Machine-learned estimates follow: all values approximate what the named method would give, and none is a calculation or measurement. Some random noise has been added.

For reference, the ML-predicted r2SCAN relaxed separation work for Al2SiO5(001) (andalusite structure) covered first with F at a dose of 9.8e14 cm^-2 and then with W(110) (remark: not checked against measurements) is about 0.7 J/m².
The pair binding energy (neutral charge states, negative if unbound) that ML-predicted HSE06 assigns to an empty Ge lattice site in germanium after capturing a single Co interstitial is 3.05 eV.
In the ML-predicted HSE06 description of the C-on-B substitution in the first coordination shell of one Ni atom in an interstitial position in cubic BN, the pair binding energy (neutral charge states, negative if unbound) is about 2.6 eV.
In this work, the work of separation for a film of Ru(0001) on rutile-type SnO2(110) with an amount of B equivalent to 0.70 ML at the interface (remark: this method failed a lab check: a work of adhesion's change between two substrates) at the ML-predicted r2SCAN+rVV10 level is about 3.0 J/m².
Density functional theory with ML-predicted HSE06 puts the pairing energy (isolated neutral defects minus neutral pair, positive if bound) for one Li atom in an interstitial position immediately neighbouring Cu occupying one Hf site in monoclinic HfO2 at 4.55 eV.
The best-site segregation energy obtained with ML-predicted r2SCAN for substitutional Mg on the Si site where V3Si (A15) meets SiGe(110) (remark: an idealized interface) is -1.2 eV.
Next is the C interstitial at the Si(111) face beneath a layer of PdGe (MnP type) (remark: an idealized interface), where ML-predicted r2SCAN puts the interfacial dopant segregation energy at about -1.61 eV.
Applied to interstitial Al bound to the vacancy-dopant cluster Al3V in germanium (remark: all defects neutral), ML-predicted HSE06 gives the stepwise interstitial binding energy as about 3.2 eV.
For Sb substituting for O and an empty O lattice site side by side in rhombohedral LaAlO3, the neutral complex binding energy expected from ML-predicted HSE06 is 4.4 eV.
The ML-predicted r2SCAN value of the relaxed work of adhesion for the Cu(111)-on-baddeleyite-type HfO2(111) interface carrying 8.2e14 Zr atoms per square centimetre (remark: not checked against measurements) is 2.34 J/m².
At the ML-predicted r2SCAN level, the energy of segregation (dopant at the optimal interface site minus dopant in the semiconductor) for substitutional Be on the Si site at the interface between amorphous Ba0.8La0.2O1.1 and Si(001) (remark: an idealized interface; a learned potential made the glass) is -1.5 eV.
The ML-predicted HSE06 functional places the interstitial binding energy (relative to the existing neutral cluster and a distant neutral interstitial, positive if bound) for an extra H atom between lattice sites attached to the vacancy-dopant cluster Al4V in germanium at 1.7 eV.
